Neural-network predictions for real and hypothetical materials.

ML-r2SCAN shifted to the HSE06 gap run on CsAgCeO3 (Cmcm) finished: efficiency of an ideal solar cell 0.5 μm thick by direct absorption = 2 %
ML-r2SCAN+U shifted to the HSE06 gap run on Ga6Hg3Se4O8 (Fd-3m) finished: efficiency of an ideal solar cell 0.5 μm thick by direct absorption = 18 %
ML-r2SCAN+rVV10 shifted to the HSE06 gap run on WMoTe3Se (P-1) finished: efficiency of an ideal solar cell 0.5 μm thick by direct absorption = 14 %
ML-r2SCAN+U shifted to the HSE06 gap run on AcV2O4 (C2/c) finished: efficiency of an ideal solar cell 0.5 μm thick by direct absorption = 27 %
ML-r2SCAN+U shifted to the HSE06 gap run on Cd2Fe(CO3)F5 (P21/c) finished: efficiency of an ideal solar cell 0.5 μm thick by direct absorption = 0 %
ML-r2SCAN+rVV10 shifted to the HSE06 gap run on AcPTe4 (C2/c) finished: efficiency of an ideal solar cell 0.5 μm thick by direct absorption = 20 %
ML-r2SCAN shifted to the HSE06 gap run on Ca2Y2O5 (P3) finished: efficiency of an ideal solar cell 0.5 μm thick by direct absorption = 0 %
ML-r2SCAN+rVV10 shifted to the HSE06 gap run on Cs3BaZr4Ag3Se4S8 (P2/c) finished: efficiency of an ideal solar cell 0.5 μm thick by direct absorption = 17 %
ML-r2SCAN+U shifted to the HSE06 gap run on Sc4In6Ni5O20 (P-1) finished: efficiency of an ideal solar cell 0.5 μm thick by direct absorption = 1 %
ML-r2SCAN+rVV10 shifted to the HSE06 gap run on C11H21NO7 (P21) finished: efficiency of an ideal solar cell 0.5 μm thick by direct absorption = 0 %
ML-r2SCAN shifted to the HSE06 gap run on KAgF8 (P1) finished: efficiency of an ideal solar cell 0.5 μm thick by direct absorption = 6 %
ML-r2SCAN+rVV10 shifted to the HSE06 gap run on Si9H14Br2OTi (P21) finished: efficiency of an ideal solar cell 0.5 μm thick by direct absorption = 11 %
ML-r2SCAN shifted to the HSE06 gap run on Sr2GeO3 (P63cm) finished: efficiency of an ideal solar cell 0.5 μm thick by direct absorption = 1 %
ML-r2SCAN+rVV10 shifted to the HSE06 gap run on Ba3CuBr4F4 (P4mm) finished: efficiency of an ideal solar cell 0.5 μm thick by direct absorption = 4 %
ML-r2SCAN shifted to the HSE06 gap run on KCu(CO3)2 (R-3) finished: efficiency of an ideal solar cell 0.5 μm thick by direct absorption = 17 %
ML-r2SCAN+rVV10 shifted to the HSE06 gap run on Cs3LaHo2Se6 (C2/m) finished: efficiency of an ideal solar cell 0.5 μm thick by direct absorption = 2 %